A fitted model's guesses for materials that may not exist (not first-principles results)

With ML-r²SCAN, we obtain for HfGa2O5 (P2_1/c, #14) a zero-point energy of 70.0 meV atom⁻¹. With ML-r²SCAN+rVV10, we obtain for RbSbO3 (R-3, #148) a zero-point energy of 62.1 meV atom⁻¹. With ML-r²SCAN+rVV10, we obtain for La2BaO4 (Fd-3m, #227) a zero-point energy of 43.2 meV atom⁻¹. With ML-r²SCAN, we obtain for ZnCaOSe (Cmc2_1, #36) a zero-point energy of 41.5 meV atom⁻¹. Calculations on Rh2AgZnAl2Se8 (Cm, #8) with ML-r²SCAN yield a zero-point energy of 31.8 meV atom⁻¹. With ML-r²SCAN, we obtain for Lu4PmBTe2O15 (P321, #150) a zero-point energy of 73.9 meV atom⁻¹. With ML-r²SCAN+rVV10, we obtain for CrAuTe4 (P2/m, #10) a zero-point energy of 22.5 meV atom⁻¹. With ML-r²SCAN, we obtain for K3GeF7 (Pbam, #55) a zero-point energy of 46.7 meV atom⁻¹. With ML-r²SCAN+rVV10, we obtain for O12H14N4S2 (P-3, #147) a zero-point energy of 205 meV atom⁻¹. Calculations on HfYO4 (P2_1/c, #14) with ML-r²SCAN yield a zero-point energy of 62.5 meV atom⁻¹. Calculations on MnCaO4 (P2_1/c, #14) with ML-r²SCAN+U yield a zero-point energy of 69.3 meV atom⁻¹. With ML-r²SCAN, we obtain for Ti6Pd7Zr16 (Fm-3m) a zero-point energy of 26.8 meV atom⁻¹. With ML-r²SCAN+rVV10, we obtain for LiHgInTe3 (Cm) a zero-point energy of 23.7 meV atom⁻¹. With ML-r²SCAN, we obtain for PtBeLa2O6 (P2_1/c, #14) a zero-point energy of 65.9 meV atom⁻¹. With ML-r²SCAN, we obtain for W5Ti25N29 (P4/m, #83) a zero-point energy of 69.5 meV atom⁻¹. With ML-r²SCAN+U, we obtain for Co2Fe3Mn2Mg3F30 (R3m, #160) a zero-point energy of 57.5 meV atom⁻¹.